Estimates from a network trained on simulations for real and hypothetical materials (not first-principles results)

## Sb2Te2O7 in C2/m
ML-GW (G0W0@HSE06) results
predicted band gap: 4.41 eV

## Ca12CdV7O32 in P1
ML-HSE06 results
predicted band gap: 2.51 eV

## Rb2BiNbO6 in Amm2
ML-HSE06 results
predicted band gap: 1.79 eV

## K3Na3Cr2In4O12 in C2/m
ML-HSEsol results
predicted band gap: 3.80 eV

## MnSb4O6Cl2 in P2_12_12_1
ML-HSE06 results
predicted band gap: 3.64 eV

## Ca2YMgTe4 in P2/m
ML-HSE06 results
predicted band gap: 0.00 eV

## Al8H11NO3Se2 in P-1
ML-HSE06 results
predicted band gap: 4.17 eV

## Cs2AgIF6 in Fm-3m
ML-HSEsol results
predicted band gap: 2.58 eV

## MgHfN2 in R-3m
ML-HSE06 results
predicted band gap: 2.21 eV

## CeAs2 in Pnma
ML-DD-r2SCANH with spin-orbit coupling results
predicted band gap: 0.31 eV

## K6Ni3Sb2P4 in Cmcm
ML-HSEsol results
predicted band gap: 0.96 eV

## Ca2YTaO6 in P2_1/c
ML-HSE06 results
predicted band gap: 5.65 eV

## C8H8ClN3S in P-1
ML-HSE06 results
predicted band gap: 3.69 eV

## DyCuS2 in Pnma
ML-HSE06 results
remark: 4f levels left out
predicted band gap: 2.63 eV

## Cu2MoSe4 in I-42m
an ML model of an optimally tuned hybrid with spin-orbit coupling results
predicted band gap: 1.70 eV

## Ba3Sr16CaO20 in R-3m
ML-HSE06 results
predicted band gap: 4.41 eV